Learned estimates of DFT results for possibly hypothetical materials:

With ML-r2SCAN+D3, we obtain for a-Se63Ge27Sb10 (remark: a learned potential made the glass) a predicted bandgap without tail states of 1.67 eV. Calculations on a-MgO-SrO-SiO2 (molar ratio 52:25:23) with ML-HSE (remark: a learned potential made the glass) yield a predicted Eg (with band tails) of 4.86 eV. With ML-HSE, we obtain for a-SiO2-Sc2O3-TiO2 (molar ratio 90.2:3.6:6.2) (remark: a learned potential made the glass) a predicted Eg (with band tails) of 5.28 eV. With ML-r2SCAN+D3, we obtain for amorphous Ge26Ga13Se61 (remark: a learned potential made the glass) a predicted bandgap without tail states of 1.70 eV. Calculations on amorphous Si45Nd31Ta24 oxynitride with 22% N with ML-r²SCAN (remark: a learned potential made the glass) yield a predicted Eg (with band tails) of 3.08 eV. With ML-r2SCAN+D3, we obtain for a-Te43Ge26Ga25Si6 (remark: a learned potential made the glass) a predicted bandgap without tail states of 1.24 eV. Calculations on amorphous Ge11S46Se43 with ML-HSE (remark: a learned potential made the glass) yield a predicted bandgap without tail states of 2.69 eV. Calculations on a-Te38Se29Ge20Si13 with ML-HSE (remark: a learned potential made the glass) yield a predicted bandgap without tail states of 1.68 eV. Calculations on amorphous As50Ga5Se38Te7 with ML-r2SCAN+D3 (remark: a learned potential made the glass) yield a predicted bandgap without tail states of 1.44 eV. Calculations on a-Se40Te38Sb22 with ML-HSE (remark: a learned potential made the glass) yield a predicted bandgap without tail states of 1.28 eV. With ML-HSE, we obtain for a-Al0.56Si0.44O0.99N0.49 (remark: a learned potential made the glass) a predicted Eg (with band tails) of 4.34 eV. Calculations on a-SiO2-MgO (molar ratio 93:7) with ML-HSE (remark: a learned potential made the glass) yield a predicted Eg (with band tails) of 6.00 eV.